Task: estimate the ML-DFT-r2SCAN result for tetragonal Li4CaCr3O12 (I-42d).
Answer: electron effective mass 5.9 mₑ